Machine-learning estimates, not calculations

estimated HSE06 run on diamond (C), Sc atom occupying a C site paired with interstitial Mn (remark: shallow levels aren't counted) finished: +1/0 thermodynamic level below the CBM = 2.26 eV
surrogate HSE06 run on monoclinic HfO2, V_Hf-Fe_i complex (remark: shallow levels aren't counted) finished: ε(-3/-4) measured down from the conduction band edge = 0.55 eV